Surrogate-model predictions for possibly hypothetical materials:

junction between BiAlO3 and Ba0.5Pb0.5Zr0.75Ti0.25O3, strained to K0.5Ag0.5NbO3 (001) by an ML model of a dielectric-dependent hybrid + spin-orbit coupling (remark: this method failed a lab check) → valence-band edge of the first layer above that of the second layer -0.14 eV
junction between KTa0.5Sb0.5O3 and KNbO3, strained to KNbO3 (001) by an ML model of a dielectric-dependent hybrid + spin-orbit coupling (remark: this method failed a lab check) → valence-band edge of the first layer above that of the second layer -0.49 eV
Pd7Pt4Cu (space group P-3m1), (10-10) surface by ML-DFT (r2SCAN) → E_surf 1.82 J/m2
La4CoPt4Au6 (space group R-3m) by ML-DFT-LDA → shear modulus 36.7 GPa
Fe2 Ga5 (space group P4/mbm, no. 127), Ga_Fe–Fe_Ga double antisite, charge: 0 by ML-DFT (r2SCAN) → formation energy of a close antisite pair 1.46 eV
amorphous SnSiOxNy (Sn:Si = 60:40, O:N = 76:24) by ML-DFT (r2SCAN) (remark: a learned potential made the glass) → energy of formation per atom -1.83 eV atom⁻¹
amorphous ZrO2 with a crystalline MoCuC2 metal gate, interfacial oxygen 2 nm⁻² by ML-DFT (r2SCAN) (remark: a learned potential made the glass; this method failed a lab check) → effective work function (EWF) 4.04 eV
amorphous Co0.4Fe0.37Sc0.07P0.16 by ML-DFT (r2SCAN) (remark: a learned potential made the glass) → ΔE_form -0.18 eV atom⁻¹